Machine-learning estimates, not calculations

Compound	System	Theory	Remark	Result
polar orthorhombic HfO2	one B atom in place of a host Hf atom immediately neighbouring the O vacancy	ML-HSE06	shallow levels aren't counted	energy of the -3/-4 transition above the valence band top 5.66 eV
cubic BN	1NN complex of Nb at a site normally held by B with Ba occupying one B site	surrogate HSE06	shallow levels aren't counted	0/-1 thermodynamic level (from VBM) 4.4 eV